The numbers that follow are not calculations or measurements: all are machine-learned estimates of what the specified method would give. Some random noise has been added.

At the ML-HSE06 level, the binding energy (positive if they attract) (between neutral defects) for Cl on C's site next to Sc on C's site in C (Fd-3m) is 7.15 eV.
Estimated complex binding energy for neutral pair from neutral constituents (positive means attraction) for Bi on C's site next to Bi on C's site in 3C-SiC (F-43m) (ML-HSE06): -0.2 eV.
The predicted binding energy (positive if they attract) (between neutral defects) for a complex of a nickel-for-nitrogen substitution and chromium at an interstitial site in orthorhombic N2OSi2 (Cmc2_1, #36), using ML-HSE06, is 3.8 eV.
In the ML-HSE06 description of a complex of an interstitial Ni atom and an interstitial Pd atom in zinc-blende GaAs, the pair binding energy for neutral pair from neutral constituents (positive means attraction) is about 0.83 eV.
With ML-HSE06, the E_bind (neutral defects, isolated defects minus complex) for a phosphorus–vacancy defect pair (P(N)–V(N)) in zinc blende BN is 1.8 eV.
Entry for the ruthenium–chlorine complex (Ru_{Zn}–Cl_{i}) in TeZn: ML-HSE06 binding energy of the complex (neutral pair from neutral constituents, energy released on pairing) = about 2.6 eV.
Within ML-HSE06, the association energy (> 0 is attractive) for neutral defects for a defect pair of interstitial Mo and a C atom occupying an O lattice site in rutile tin(IV) oxide comes to about 4.4 eV.
Density functional theory with ML-HSE06 puts the pairing energy for neutral defects (energy released on pairing) for a Sb–S defect pair (Sb_O–S_i) in tetragonal tin(II) oxide at 0.03 eV.
